| Crystal | Space group | Functional | Predicted band gap [eV] |
|---|---|---|---|
| nitrogen(III) oxide | Cmc2₁, #36 | ML-GW (G0W0@HSE06) | 7.73 |
| Ba2GaTaO6 | Fm-3m | ML-HSE | 5.55 |
| Cs₁₀AsSbS₈Cl₄ | Imm2, #44 | ML-HSEsol | 3.11 |
| SrCaZn4P4 | P-3m1 | ML-DD-r2SCANH with spin-orbit coupling | 1.40 |
| Mg₂MnTaO₆ | P2₁/m, #11 | ML-HSE | 2.58 |
| KNa7Tl4Br20 | P21/c | ML-QSGW | 4.22 |
| AgRhSe2 | P63/mmc | ML-G0W0 with spin-orbit coupling | 0.82 |
| Li₂SrAl₁₀O₁₆F₂ | P3m1, #156 | ML-HSE | 6.30 |
| NaScGe5Se4S6 | C2/c | ML-HSE | 2.21 |
| CoBSb₂Pt₂ | P1̄, #2 | ML-HSE06 with spin-orbit coupling | 0.00 |
| K₂GaB₆As₄ | Pa3̄, #205 | ML-HSE | 0.98 |
| TlBi₃Te₂I₆ | P1̄, #2 | ML-HSE | 1.85 |